Surrogate-model predictions

formula & theory & remark & work of separation [J m-2] \\
\hline
SrCaSn (100) with a Pb (100) overlayer & ML-r²SCAN+rVV10 & this method failed a lab check: work of separation & 0.93 \\
CaCl2 (100) with a Sc2C (10-10) overlayer & ML-r²SCAN+rVV10 & this method failed a lab check: work of separation & 0.65 \\
Fm-3m Rb2PtCl6(110) on Pmc21 ScAlN2(110) [wurtzite (10-10)] & ML-r²SCAN+rVV10 & - & 0.62 \\
CuSe2 (101) with a TiN (100) overlayer & ML-r²SCAN+rVV10 & - & 1.12 \\